# Surrogate-model predictions for possibly hypothetical materials

[ML-r2SCAN] LuTi7Tc2Hg2RuRh5 (P-42m): shear modulus μ = 72 GPa